Approximate values: calculated results with some random noise added.

The value we adopt for the approximate r²SCAN segregation energy (from the interior of In0.5Ga0.5As) of the In0.5Al0.5As/In0.5Ga0.5As(001) heterojunction with an interfacial H interstitial (incorporated dose: 1.44x10^14 at/cm2) is about 0.0 eV.
The hole barrier from the first layer into the second obtained with approximate HSE06 + spin-orbit coupling for In0.0625Al0.9375As0.375P0.625/In0.375Ga0.625P on GaAs(001) is about -0.12 eV.
Question: For P_Si–C_i in 4H-silicon carbide, what is the binding energy (positive if they attract) (between neutral defects) in approximate HSE06? Answer: about 1.74 eV.
The approximate r²SCAN data give the upper bound on the migration barrier (in all three dimensions) for diffusion of interstitial Cu in ordered zinc blende InGaAs2 (#115, charge state +1) (remark: The lowest form's or the saddle's largest moves, in the smaller cell and then in HSE06, add up to over 0.8 Å, so HSE06's value is less sure) as 0.57 eV.
For reference, the approximate HSE06 transition level below conduction band (+2/0) for F_O–Ga_Mg in magnesia is about 1.69 eV.
Method: approximate r²SCAN; property: vacancy formation energy; structure: V_Mo-mediated Zn_Mo diffusion in molybdenum; value: 3.6 eV.
Based on approximate HSE06, the metastable transition level below conduction band (+2/+1) for N_O–V_O in HZO (#7, ordered arrangement of the alloy atoms) (remark: a level of N_O–v_O may be missing) is estimated at about 4.3 eV.
This section concerns monolayer ZrS3 on Pd(110) (remark: the sheet didn't stay whole; this method failed a lab check: a barrier's change between two contacts, against spectra), whose electron barrier in approximate r2SCAN+rVV10 with HSE06 band edges is 0.94 eV.
If you need the binding energy (positive if they attract) (between neutral defects) for Mg_Si–Sc_Si in 4H-silicon carbide, approximate HSE06 gives about -0.1 eV.
Question: For C_Si–F_i in 4H-silicon carbide (remark: the host may rearrange around C_Si–F_i(+1); the host may rearrange around C_Si–F_i(0); C_Si–F_i can rearrange into a lower defect), what is the metastable transition level below conduction band (+1/0) in approximate HSE06? Answer: about 1.5 eV.
In this work, the transition level above valence band (+1/0) for Cl_S–Re_Mo in 2H-molybdenum disulphide at the approximate HSE06 level is 0.52 eV.
For C_O–W_Hf in monoclinic hafnia (remark: the host may rearrange around C_O–W_Hf(+8); C_O–W_Hf(+8) may not be converged; the host may rearrange around C_O–W_Hf(+7); C_O–W_Hf(+7) may not be converged; C_O–W_Hf can rearrange into a lower defect), approximate PBE0 gives the transition level above valence band (+8/+7) as 1.6 eV.
The approximate HSE06 + spin-orbit coupling data give the segregation energy from the bulk for substitutional Ga on Si site 1 (3 Ge and 1 Si neighbours) in plane 3 of the a-Ti0.50(Si,Ge)0.50/Si0.5Ge0.5 contact (wide sample 7) as about -0.20 eV.
